Estimated by a model fitted to DFT

[ML-predicted r2SCAN+rVV10] tetragonal Na2HgO2(001) with a cubic MgAg(111) overlayer (remark: this method failed a lab check: work of separation): work of separation = 0.97 J/m2
[ML-predicted r2SCAN+rVV10] cubic BaMoO3(110) with a cubic V3Sb(110) overlayer: work of separation = 3.4 J/m2
[ML-predicted r2SCAN+rVV10] defect chalcopyrite ZnAl2Te4(100) with a rhombohedral CaUO4(01-12) overlayer: work of separation = 0.16 J/m2
[ML-predicted r2SCAN+rVV10] fcc Pd(100) with a tetragonal SrGa4(112) overlayer: work of separation = 3.53 J/m2
[ML-predicted r2SCAN+rVV10] cubic ZnFe2O4(110) with a fcc Au(111) overlayer (remark: this method failed a lab check: work of separation): work of separation = 1.06 J/m2
[ML-predicted r2SCAN+rVV10] cubic PbSe(110) with a trigonal Ta2C(0001) overlayer (remark: this method failed a lab check: work of separation): work of separation = 2.4 J/m2
[ML-predicted r2SCAN+rVV10] R-3m B6P(10-11) on Imma BaPbO3(100): work of separation = 4 J/m2
[ML-predicted r2SCAN+rVV10] orthorhombic FeAl6(001) with a hexagonal Dy(10-10) overlayer: work of separation = 2.94 J/m2